compound  symmetry  theory  heat of formation [eV per atom]
monoclinic Al₃Bi₃Si₄  #4  ML-r²SCAN+rVV10  0.1